Machine-learning estimates, not calculations

PbF2(110) on top of KGa3(112) / surrogate r2SCAN+rVV10 / interface separation energy: 0.53 J/m²
P63/mmc Ti2AlN(10-10) on Cmcm Nb2B3(010) / surrogate r2SCAN+rVV10 / interface separation energy: 3.38 J/m²
Ba3SnO(110) on top of LuRh2(110) / surrogate r2SCAN+rVV10 / interface separation energy: 1.81 J/m²
TiSi2(010) [Fddd] on top of CoGe2(110) / surrogate r2SCAN+rVV10 / interface separation energy: 3.18 J/m²
Cd(0001) on top of AuSn(10-10) / surrogate r2SCAN+rVV10 / interface separation energy: 1.04 J/m²
R-3m PtTe(0001) on P63/mmc TaS2(0001) / surrogate r2SCAN+rVV10 / interface separation energy: 0.43 J/m²
NbB2(10-11) on top of RuO2(110) / surrogate r2SCAN+rVV10 / interface separation energy: 2.59 J/m²
Ti-terminated Ti2GaC(0001) (211 MAX type)/Ca(111) interface / surrogate r2SCAN+rVV10 (remark: this method has passed no lab check, and failed one on pairs that react) / work of interfacial separation per unit area: 2.13 J/m²
LiAlO2(100) (γ-LiAlO2 type)/Li(110) interface / surrogate r2SCAN+rVV10 (remark: this method failed a lab check: a work of adhesion's change between two substrates) / work of interfacial separation per unit area: 0.48 J/m²
TbAs(100) on top of TaP(001) / surrogate r2SCAN+rVV10 / interface separation energy: 2.59 J/m²
Ni(001) on Ta-ended Ta2N(0001) (ε-Fe2N structure) / surrogate r2SCAN+rVV10 (remark: this method has passed no lab check, and failed one on pairs that react) / work of interfacial separation per unit area: 5.65 J/m²
YNiSb(110) on top of Cu2GeSe3(010) / surrogate r2SCAN+rVV10 / interface separation energy: 1.7 J/m²
P42/mnm IrO2(110) on Fm-3m RbI(100) / surrogate r2SCAN+rVV10 (remark: this method failed a lab check: work of separation) / interface separation energy: 0.8 J/m²
HfGe2(010) on top of TaO2(100) / surrogate r2SCAN+rVV10 / interface separation energy: 1.63 J/m²
P213 CoSi(100) on P4/mmm CuAu(101) / surrogate r2SCAN+rVV10 / interface separation energy: 2.85 J/m²
Ni3Sn4(001) on top of LaCuOSe(102) / surrogate r2SCAN+rVV10 (remark: this method failed a lab check: work of separation) / interface separation energy: 1.16 J/m²
P4/mmm TiAl(110) on I-4 ZnAl2Se4(001) / surrogate r2SCAN+rVV10 (remark: this method failed a lab check: work of separation) / interface separation energy: 1.58 J/m²
Fm-3m Mg2Si(111) on P63/m Si3N4(0001) / surrogate r2SCAN+rVV10 / interface separation energy: 2.66 J/m²
I4/mmm MoSi2(001) on P63/mmc Ta2AlC(0001) / surrogate r2SCAN+rVV10 / interface separation energy: 4.85 J/m²
La(111) on MoB(110) (α-MoB structure) / surrogate r2SCAN+rVV10 (remark: this method has passed no lab check, and failed one on pairs that react) / work of interfacial separation per unit area: 3.06 J/m²
ZrC(100) on top of LaMg(100) / surrogate r2SCAN+rVV10 / interface separation energy: 1.81 J/m²
ErSb(100) on top of V2AlC(0001) / surrogate r2SCAN+rVV10 / interface separation energy: 2.67 J/m²
NaBr(100) on top of GaTe(20-1) / surrogate r2SCAN+rVV10 / interface separation energy: 0.15 J/m²
CrB(021) on top of YCu5(0001) / surrogate r2SCAN+rVV10 / interface separation energy: 5.05 J/m²